ML-r2SCAN gives ZrSc3Ir3O7 (space group C222, orthorhombic) an ωp of 4.10 eV.

ML-r2SCAN gives CrYPt (space group Pmma, orthorhombic) an ωp of 2.61 eV.

ML-r2SCAN predicts that La2NiGe2B4Pd (space group I4mm, tetragonal) has an ωp of 3.27 eV.

ML-r2SCAN gives NpCu2P2 (space group P-3m1) an ωp of 1.73 eV.

ML-r2SCAN predicts that CaCuSi5 (space group P4/mmm, tetragonal) has an ωp of 5.50 eV.

ML-r2SCAN gives Zn3InGaAu3 (space group P4/mmm) an ωp of 7.84 eV.

ML-r2SCAN gives SrAg3Si (space group P4/nmm, tetragonal) an ωp of 4.64 eV.

ML-r2SCAN gives In3Sn2GeTe11Pt8 (space group P-3m1, trigonal) an ωp of 2.59 eV.

ML-r2SCAN predicts that ordered Mg1.5Zn1.5In4Pt (space group P4mm, tetragonal) has an ωp of 5.93 eV.

ML-r2SCAN gives ScPdCu2Ag (space group Imm2, orthorhombic) an ωp of 4.87 eV.

ML-r2SCAN gives SmPdCd (space group P-62m) an ωp of 3.57 eV.

ML-r2SCAN predicts that ScCo3Sn6Os3 (space group P4mm) has an ωp of 2.42 eV.

ML-r2SCAN gives ordered InSi2.5Ge2.5Pt3 (space group P42/mnm, tetragonal) an ωp of 3.65 eV.

ML-r2SCAN gives Cu2Fe2Sn (space group Pmma, orthorhombic) an ωp of 4.53 eV.

ML-r2SCAN predicts that Hf6CrTe2 (space group P-62m, hexagonal) has an ωp of 2.39 eV.

ML-r2SCAN predicts that La2Pd3ZnGe4 (space group C2, monoclinic) has an ωp of 4.36 eV.